Output of a DFT surrogate:

## film of CuZn(110) on BeO(10−10)
ML-r2SCAN+rVV10 results
remark: this method failed a lab check
work of separation: 0.54 J/m²